A fitted model's guesses for real and hypothetical materials (not calculations):

formula	symmetry	system	theory	change of the net moment by a vacancy [μB]
tetragonal Te4AgMgGeSb	P4/mmm	neutral Ag-site vacancy	ML-DFT (r2SCAN)	0.003